{"compound": "orthorhombic GaNS2Cl4", "space_group": "Pnma", "method": "ML-HSE06", "predicted VBM–CBM gap [eV]": 3.36}
{"compound": "triclinic V2SnBaO7", "space_group": "P1", "method": "ML-GW (G₀W₀@r2SCAN)", "predicted VBM–CBM gap [eV]": 3.61}
{"compound": "monoclinic Sn2LiAs3", "space_group": "Cc", "method": "ML-HSE06", "predicted VBM–CBM gap [eV]": 0.83}
{"compound": "triclinic ordered CaZr0.75Ti0.25O3", "space_group": "P-1", "method": "ML-HSE06", "predicted VBM–CBM gap [eV]": 4.62}
{"compound": "PtSiS3", "space_group": "C2/m", "method": "ML-HSE06", "predicted VBM–CBM gap [eV]": 2.39}
{"compound": "NaEuHgSb", "space_group": "F-43m", "method": "ML-DD-RSH-CAM with spin-orbit coupling", "predicted VBM–CBM gap [eV]": 0.36}
{"compound": "Lu3BO6", "space_group": "Cmc21", "method": "ML-HSE06", "predicted VBM–CBM gap [eV]": 6.10}
{"compound": "tetragonal Ir3MoFe2O12", "space_group": "P4_2/mnm", "method": "ML-HSE06", "predicted VBM–CBM gap [eV]": 0.05}
{"compound": "monoclinic TiNaKF6", "space_group": "P2_1/c", "method": "ML-HSE06", "predicted VBM–CBM gap [eV]": 7.14}
{"compound": "orthorhombic Cs2SiP2", "space_group": "Ibam", "method": "ML-HSE06", "predicted VBM–CBM gap [eV]": 1.94}
{"compound": "tetragonal ordered Cd0.5Mg0.5Se", "space_group": "P-4m2", "method": "ML-HSE06", "predicted VBM–CBM gap [eV]": 2.48}
{"compound": "orthorhombic La2CaO4", "space_group": "Pnma", "method": "ML-DD-RSH-CAM", "predicted VBM–CBM gap [eV]": 5.85}